Crystal & Symmetry & Functional & Result \\
\hline
Ta$_5$B$_6$ on top of AlP(001) & - & ML-r2SCAN meta-GGA & specific interface energy γ$_i$ 1.76 J m⁻² \\
UNaRbKSe$_4$ & P2$_1$/c & ML-r2SCAN+rVV10 & CBM effective mass 8.9 mₑ \\